Surrogate-model predictions

Formula & Method & Remark & Interfacial work of separation [J/m^2] \\
\hline
cubic Ir(110)/trigonal Pr₂O₃(0001) interface & estimated r²SCAN+rVV10 & this method failed a lab check: work of separation & 2.08 \\
film of TiAl(101) on berlinite-structured AlPO₄(101̄2) & estimated r²SCAN+rVV10 & this method failed a lab check: a work of adhesion's change between two substrates & 1.16 \\
rhombohedral NaRhO₂(101̄4)/zircon-type ZrSiO₄(110) interface & estimated r²SCAN+rVV10 & - & 1.09 \\
P4/mmm NbRu(101) on P63mc Ru7B3(10-10) & estimated r²SCAN+rVV10 & - & 5.25 \\
tetragonal TiH₂(112)/trigonal SrMg₂As₂(0001) interface & estimated r²SCAN+rVV10 & this method failed a lab check: work of separation & 1.2 \\
orthorhombic Ir₂Si(100)/hexagonal TiSe(101̄0) interface & estimated r²SCAN+rVV10 & - & 3.24 \\
cubic VN(100)/cubic BaO(100) interface & estimated r²SCAN+rVV10 & this method failed a lab check: work of separation & 0.85 \\
film of RuAl(110) on wurtzite-structured GaN(112̄0) & estimated r²SCAN+rVV10 & this method failed its lab check & 2.36 \\
cubic HoTl(110)/hexagonal ScB₂(101̄1) interface & estimated r²SCAN+rVV10 & - & 2.39 \\
cubic Si(111)/cubic SrCl₂(111) interface & estimated r²SCAN+rVV10 & - & 0.7 \\
tetragonal Ta₄N₅(001)/cubic RbBr(100) interface & estimated r²SCAN+rVV10 & this method failed a lab check: work of separation & 0.59 \\
P3121 BiPO4(10-10) on P42/mnm TiO2(100) & estimated r²SCAN+rVV10 & - & 0.83 \\
B2 TiRe(111)/tetragonal RbAgO(110) interface & estimated r²SCAN+rVV10 & this method failed a lab check: work of separation & 1.86 \\
rhombohedral KLaS₂(101̄4)/cubic GaSb(110) interface & estimated r²SCAN+rVV10 & - & 0.47 \\
rhombohedral BaNiF₆(101̄0)/tetragonal K₂PdCl₄(001) interface & estimated r²SCAN+rVV10 & - & 0.62 \\
F-43m LiAlSi(110) on P42/nmc ZrO2(100) & estimated r²SCAN+rVV10 & - & 1.29 \\
tetragonal Hf₅Te₄(110)/hexagonal CdS(101̄0) interface & estimated r²SCAN+rVV10 & this method failed a lab check: work of separation & 0.74 \\
I4/m Ba2CaWO6(101) on P-3m1 CaI2(0001) & estimated r²SCAN+rVV10 & - & 0.3 \\
hexagonal Nb₅N₆(101̄0)/TaN(101̄0) [P6̄2m] interface & estimated r²SCAN+rVV10 & - & 3.81 \\
Th3P4-type Th₃Sb₄(110)/cubic ScPtSb(110) interface & estimated r²SCAN+rVV10 & - & 1.78 \\
orthorhombic Ti₆Ge₅(010)/rhombohedral LaCuO₃(112̄0) interface & estimated r²SCAN+rVV10 & - & 5.04 \\
I4/mcm Co2B(110) on P6/mmm YCu5(10-10) & estimated r²SCAN+rVV10 & - & 3.67 \\
film of Os(0001) on litharge-structured PbO(001) & estimated r²SCAN+rVV10 & this method failed a lab check: a work of adhesion's change between two substrates & 1.07 \\
cubic ScPd₃(111)/hexagonal WN(0001) interface & estimated r²SCAN+rVV10 & - & 5.01 \\
tetragonal YSi₂(001)/half-Heusler ZrCoBi(100) interface & estimated r²SCAN+rVV10 & this method failed a lab check: work of separation & 2.51 \\
film of Ti(0001) on wolframite-structured InTaO₄(010) & estimated r²SCAN+rVV10 & this method failed a lab check: a work of adhesion's change between two substrates & 3.83 \\
trigonal SrMg₂N₂(0001)/hexagonal K₃Sb(101̄0) interface & estimated r²SCAN+rVV10 & - & 0.37 \\
P63/mmc WSe2(0001) on Cmcm InVO4(010) & estimated r²SCAN+rVV10 & - & 0.38 \\
orthorhombic Ru₅Si₃(110)/cubic KZnF₃(110) interface & estimated r²SCAN+rVV10 & this method failed a lab check: work of separation & 0.86 \\
trigonal Ta₂C(011̄1)/cubic MgAu(110) interface & estimated r²SCAN+rVV10 & - & 2.39 \\
body-centered tetragonal In(101)/bcc Cr(110) interface & estimated r²SCAN+rVV10 & - & 2.38 \\
β-W(110)/rhombohedral LiPb(112̄0) interface & estimated r²SCAN+rVV10 & - & 2.4 \\